- BaSrSiPtW$_{3}$ (space group I4$_{1}$/a, no. 88): ML-PBEsol+SOC ρ(300 K) 92 μΩ cm
- P-4m2 AlGaAs2(100) [zincblende (110)] on Pbca PdS2(001): ML-r2SCAN+rVV10 with HSE06 band edges valence band lineup (AlGaAs$_{2}$ measured from PdS$_{2}$) 0.00 eV
- VFe9Ni5P8 (space group Pmm2): ML-r2SCAN+rVV10 B$_{0}$ 186 GPa
- melt-quenched amorphous GeSbTe (atomic ratio Ge:Sb:Te = 4:11:85): ML-r2SCAN+D3 (remark: a learned potential made the glass) energy of formation per atom 0.08 eV atom⁻¹